Predictions of a model fitted to DFT:

ML-r2SCAN run on Ba2PtSi (P21/m) finished: highest plasma frequency = 2.6 eV
ML-r2SCAN run on HfRhIrGa (Pmmm) finished: highest plasma frequency = 7.6 eV
ML-r2SCAN run on Rh6CoPt5 (Immm) finished: highest plasma frequency = 5.3 eV
ML-r2SCAN run on ScZrNi2Sb2 (I-42d) finished: highest plasma frequency = 3.6 eV
ML-r2SCAN run on As4ZnSnN2 (P-6m2) finished: highest plasma frequency = 2.5 eV
ML-r2SCAN run on LaPdAs (P3m1) finished: highest plasma frequency = 1.9 eV
ML-r2SCAN run on Fe2Pt5Sn (I4/mmm) finished: highest plasma frequency = 3.5 eV
ML-r2SCAN run on GdMnAl4 (Cmcm) finished: highest plasma frequency = 3.9 eV
ML-r2SCAN run on SrMg3Sn2 (C2/m) finished: highest plasma frequency = 2.9 eV
ML-r2SCAN run on Sc3BC3 (Cmcm) finished: highest plasma frequency = 2.4 eV
ML-r2SCAN run on Ca2HfTiP4 (P2/m) finished: highest plasma frequency = 2.3 eV
ML-r2SCAN run on ZrRh7Sb2 (I4/mmm) finished: highest plasma frequency = 3.8 eV